ML estimates for known or invented materials (not calculations).

At the ML-r2SCAN level, Cu₃W₂O₉ (Pnma, orthorhombic) shows an effective mass of holes of 16.7 m_0.
According to ML-r2SCAN, Ba₅SrSc₂ZnIr₃ (P2/m, monoclinic) has a formation enthalpy of -0.39 eV/atom.
At the ML-r²SCAN+rVV10 with HSE06 band edges level, MoS₂ monolayer in contact with Rh(110) (remark: this method failed a lab check) shows an n-SBH of 0.85 eV.
According to an ML model of a dielectric-dependent hybrid+SOC, the CaGeS₃/PbZrO₃ heterojunction, (001) orientation, at the in-plane lattice constant of SrHfO₃ (remark: this method failed a lab check) has a conduction band offset (PbZrO₃ relative to CaGeS₃) of 0.76 eV.
At the ML-r2SCAN level, WFe₂Al₃(101̄2) (P3̄m1, trigonal) shows a work function φ of 4.62 eV.
At the ML-r²SCAN+rVV10 level, Fm-3m BaSe(100) on Fm-3m K2Pt(111) (remark: this method failed a lab check) shows an interface separation energy of 0.38 J m⁻².
According to ML-r2SCAN, ZnSc₂S₄ (Pnma, orthorhombic) has an average electron effective mass of 0.88 m_0.
At the ML-r2SCAN level, CaMg₆Ag₄ (P6̄m2, hexagonal) shows an estimated energy band gap of 0.00 eV.
According to ML-r2SCAN, PaRhAl₅ (P4/mmm, tetragonal) has a formation enthalpy of -0.62 eV/atom.
At the ML-r²SCAN+rVV10 level, RbNdCu2Se3 (P-1) (at 300 K) shows an isotopically pure κph of 0.96 W/(m·K).
According to ML-r²SCAN on a learned potential's paths, tin interstitial migration in SnGe (P2₁3, cubic) (path: the easiest) has an Em of 0.21 eV.
According to ML-r²SCAN+rVV10 with HSE06 band edges, monolayer PtS2 on 1T-TaSe2 (remark: this method failed a lab check) has an n-SBH of 0.77 eV.
According to ML-r2SCAN, the CoSi/CdZnTe₂(110) metal-semiconductor junction has a γ_int of 1.82 J m⁻².
According to ML-r²SCAN+U, PdFe₂F₆ (Fmmm, orthorhombic) has an elastic shear modulus of 27.6 GPa.
At the ML-HSE06 level, Sr₂In₂O₅ (C2/c, monoclinic) shows a high-frequency dielectric constant of 3.76.
According to ML-r²SCAN+U, the neutral Va_V defect in Li₇Ni₅V₆O₂₄ (P1̄, triclinic) (vanadium chemical potential at its upper limit) has a ΔEf of 10.19 eV.
According to an ML model of a dielectric-dependent hybrid+SOC, the AgTaO₃/Ba₀.₅Ca₀.₅Sn₀.₂₅Ge₀.₇₅O₃ heterojunction, (001) orientation, at the in-plane lattice constant of SrTiO₃ (remark: this method failed a lab check) has a valence band offset (AgTaO₃ relative to Ba₀.₅Ca₀.₅Sn₀.₂₅Ge₀.₇₅O₃) of 0.72 eV.
According to ML-r2SCAN, the AuGa₂/InAs(001) metal-semiconductor junction has a γ_int of 0.56 J m⁻².
At the ML-r²SCAN with HSE06 band edges level, PdCu on Ge(001) (remark: this method failed a lab check) shows an n-SBH of 0.59 eV.
According to an ML model of the study of adsorption in HSE06+D4 (starting from r²SCAN's structures), Li₂ZnGeTi₂O₈(010) (P2₁2₁2₁, orthorhombic) has a ΔE_ads(H₂O) at the HSE06-D4 level of -1.18 eV.
At the ML-r2SCAN level, CsLi₃Y₂S₅(010) (Cmcm, orthorhombic) shows a VBM depth below vacuum of 3.08 eV.
At the ML-r2SCAN level, ScGaAl₂O₆ (Cm, monoclinic) shows an average electron effective mass of 0.47 m_0.
According to ML-r2SCAN, beryl (Be₃Al₂Si₆O₁₈) has a static dielectric constant κ of 5.35.
According to ML-HSE06, InP₄(111̄) (Cc, monoclinic) (from the bulk band edges) has a VBM depth below vacuum of 5.15 eV.